Task: estimate the ML-r2SCAN result for amorphous SiO2/HfO2 with an oxide layer of 50% Ba and 50% In (remark: a learned potential made the glass; this method failed a lab check; the HfO2 is largely crystalline).
Answer: threshold voltage shift ΔV_th -0.909 V

Q: What does ML-r2SCAN give for SiO2/HfO2 (amorphous, oxide dipole layer with Rb/In = 75/25) (remark: a learned potential made the glass; this method failed a lab check; the HfO2 is largely crystalline)?
A: The threshold voltage shift ΔV_th is -1.706 V.